Estimated by a model fitted to DFT

stannite-type Cu2CdSnTe4(001) covered by cubic CoGa(110) by ML-r2SCAN+rVV10 (remark: this method failed a lab check: work of separation) => work of separation 1.29 J/m²
L12 ThRh3(110) covered by orthorhombic Nb3B4(001) by ML-r2SCAN+rVV10 => work of separation 5.21 J/m²
skutterudite IrSb3(110) covered by tetragonal HgCdTe2(100) [zincblende (110)] by ML-r2SCAN+rVV10 => work of separation 1 J/m²
L12 ThRh3(100) covered by cubic Ir(100) by ML-r2SCAN+rVV10 => work of separation 5.34 J/m²